Estimates for ideal, clean interfaces

## trigonal AgScSe$_{2}$(10$\bar{1}$0) covered by cubic Cu(110)
ML-r2SCAN+rVV10 results
remark: this method failed a lab check: work of separation
work of separation: 1.58 J/m2

## Pd(111)–MgWO$_{4}$($\bar{1}$11) interface
ML-r2SCAN+rVV10 results
remark: this method failed a lab check: a work of adhesion's change between two substrates
work of separation: 0.96 J/m2

## Pt(111)–Mo-terminated Mo$_{3}$Si(001) interface
ML-r2SCAN+rVV10 results
remark: this method has passed no lab check, and failed one on pairs that react
work of separation: 4.55 J/m2

## Li(110)–corundum-structured Ga$_{2}$O$_{3}$(11$\bar{2}$0) interface
ML-r2SCAN+rVV10 results
remark: this method failed a lab check: a work of adhesion's change between two substrates
work of separation: 2.48 J/m2

## cubic LiGa(111) covered by cubic HoTe(100)
ML-r2SCAN+rVV10 results
work of separation: 0.8 J/m2

## orthorhombic CaSO$_{4}$(100) covered by trigonal Pd$_{3}$P$_{2}$S$_{8}$(0001)
ML-r2SCAN+rVV10 results
work of separation: 0.15 J/m2

## P4/mmm BaNb4O6(001) on Fm-3m Tl2PtCl6(100)
ML-r2SCAN+rVV10 results
remark: this method failed a lab check: work of separation
work of separation: 0.71 J/m2

## Pnma Ca2Ge(100) on I41/amd ZrSiO4(110)
ML-r2SCAN+rVV10 results
work of separation: 0.77 J/m2

## orthorhombic Y$_{3}$TaO$_{7}$(010) covered by cubic BeSe(100)
ML-r2SCAN+rVV10 results
work of separation: 1.51 J/m2

## trigonal Li$_{2}$CeP$_{2}$(10$\bar{1}$1) covered by cubic Ag(111)
ML-r2SCAN+rVV10 results
remark: this method failed a lab check: work of separation
work of separation: 1.21 J/m2

## tetragonal YSi$_{2}$(103) covered by tetragonal MoSi$_{2}$(110)
ML-r2SCAN+rVV10 results
work of separation: 2.29 J/m2

## P21/m HfTe3(001) on Cmc21 Ca3Ti2O7(100)
ML-r2SCAN+rVV10 results
remark: this method failed a lab check: work of separation
work of separation: 0.47 J/m2

## tetragonal FePd(001) covered by cubic ScPd$_{3}$(110)
ML-r2SCAN+rVV10 results
work of separation: 4.21 J/m2

## P-421c Pd4S(001) on Pnma Ni2Ge(100)
ML-r2SCAN+rVV10 results
work of separation: 3.52 J/m2

## Pm-3m CoGa(110) on Pnma GeS(100)
ML-r2SCAN+rVV10 results
remark: this method failed a lab check: work of separation
work of separation: 1.03 J/m2

## hexagonal Na$_{3}$Sb(0001) covered by trigonal Ge$_{2}$As$_{2}$Te$_{5}$(0001)
ML-r2SCAN+rVV10 results
work of separation: 0.46 J/m2

## Fd-3m YNi2(110) on Fm-3m ScSb(100)
ML-r2SCAN+rVV10 results
work of separation: 2.32 J/m2

## cubic GaAs(110) covered by cubic NbIr$_{3}$(110)
ML-r2SCAN+rVV10 results
remark: this method failed a lab check: work of separation
work of separation: 3.37 J/m2

## Pmmn TaNi3(010) on Fd-3m YPt2(111)
ML-r2SCAN+rVV10 results
work of separation: 4.17 J/m2

## Fm-3m PtSn2(111) on P6/mmm TiB2(0001)
ML-r2SCAN+rVV10 results
work of separation: 3.2 J/m2

## cubic LaPb$_{3}$(100) covered by orthorhombic Cu$_{2}$GeTe$_{3}$(010)
ML-r2SCAN+rVV10 results
work of separation: 1.15 J/m2

## tetragonal MnF$_{2}$(100) covered by cubic Rh(110)
ML-r2SCAN+rVV10 results
remark: this method failed a lab check: work of separation
work of separation: 0.85 J/m2

## Pm-3m ZrRh3(100) on Cmcm CaAg(010)
ML-r2SCAN+rVV10 results
work of separation: 2.69 J/m2

## hexagonal NdGa$_{2}$(0001) covered by monoclinic TaSe$_{3}$(10$\bar{2}$)
ML-r2SCAN+rVV10 results
work of separation: 1.99 J/m2

## monoclinic HfSe$_{3}$(001) covered by tetragonal PbTiO$_{3}$(100)
ML-r2SCAN+rVV10 results
work of separation: 0.44 J/m2

## monoclinic TaON(100) covered by orthorhombic Ru$_{2}$Si(010)
ML-r2SCAN+rVV10 results
remark: this method failed a lab check: work of separation
work of separation: 1.52 J/m2

## tetragonal Nb$_{5}$Te$_{4}$(110) covered by cubic Cu$_{3}$Au(100)
ML-r2SCAN+rVV10 results
work of separation: 1.65 J/m2

## cubic Au(100) covered by orthorhombic NiSi(111)
ML-r2SCAN+rVV10 results
work of separation: 2.72 J/m2

## Fm-3m CoSi2(111) on C2/m CoGe(100)
ML-r2SCAN+rVV10 results
work of separation: 2.67 J/m2

## tetragonal IrO$_{2}$(110) covered by orthorhombic AuSn$_{4}$(010)
ML-r2SCAN+rVV10 results
work of separation: 2.34 J/m2

## hexagonal LiNbO$_{2}$(0001) covered by tetragonal Sn(101)
ML-r2SCAN+rVV10 results
remark: this method failed a lab check: work of separation
work of separation: 0.77 J/m2

## orthorhombic BiGaO$_{3}$(001) covered by hexagonal Nb$_{2}$GaC(0001)
ML-r2SCAN+rVV10 results
remark: this method failed a lab check: work of separation
work of separation: 2.48 J/m2